Surrogate-model predictions

ML-estimated r2SCAN+rVV10 predicts that ε-Cu<sub>15</sub>Si<sub>4</sub>(110)/fluorite ThO<sub>2</sub>(110) (remark: this method failed a lab check: work of separation) has a work of interfacial separation of 1.25 J m-2. ML-estimated r2SCAN+rVV10 gives rhombohedral BaTiO<sub>3</sub>(11-20)/rhombohedral RbErS<sub>2</sub>(10-14) a work of interfacial separation of 0.81 J m-2. ML-estimated r2SCAN+rVV10 gives trigonal Ti<sub>3</sub>O(10-10)/hexagonal ZrNi<sub>3</sub>(0001) a work of interfacial separation of 3.71 J m-2. ML-estimated r2SCAN+rVV10 gives B<sub>27</sub>-TiB(101)/tetragonal Ta<sub>2</sub>B(101) a work of interfacial separation of 4.52 J m-2. ML-estimated r2SCAN+rVV10 gives cubic Ta<sub>3</sub>Al<sub>2</sub>C(110)/trigonal ZrTe<sub>2</sub>(0001) a work of interfacial separation of 1.17 J m-2. ML-estimated r2SCAN+rVV10 predicts that Sr(001) on Mo2N(101) (anti-anatase structure) (remark: this method has passed no lab check, and failed one on pairs that react) has a work of separation (WoS) of 2.37 J m-2. ML-estimated r2SCAN+rVV10 predicts that antifluorite Rh<sub>2</sub>P(110)/orthorhombic Ru<sub>5</sub>Si<sub>3</sub>(110) has a work of interfacial separation of 4.35 J m-2. ML-estimated r2SCAN+rVV10 predicts that I41/amd ScPO4(110) on I4/mcm CsN3(112) has a work of interfacial separation of 0.7 J m-2. ML-estimated r2SCAN+rVV10 gives Fm-3m Al(100) on Pm-3m ZrIr3(110) a work of interfacial separation of 5.51 J m-2. ML-estimated r2SCAN+rVV10 predicts that I4/mmm In(101) on Fm-3m Rb2Se(111) (remark: this method failed a lab check: work of separation) has a work of interfacial separation of 0.36 J m-2. ML-estimated r2SCAN+rVV10 predicts that the K(110)–MgB-terminated MgB<sub>2</sub>(10−14) interface (remark: this method has passed no lab check, and failed one on pairs that react) has a work of separation (WoS) of 0.88 J m-2. ML-estimated r2SCAN+rVV10 predicts that rhombohedral KErS<sub>2</sub>(0001)/cubic CdF<sub>2</sub>(111) has a work of interfacial separation of 0.46 J m-2.